Na3GaSe3 (P21/c) | ML-r2SCAN+rVV10 | hole density-of-states effective mass: 3.32 m_0